{"formula": "TbVO4", "sg": "I41/amd", "xc": "ML-r²SCAN", "c-axis hole mass mh,c [m_0]": 6.5}
{"formula": "RbGaF4", "sg": "Cmcm", "xc": "ML-r²SCAN", "C44 [GPa]": 17.7}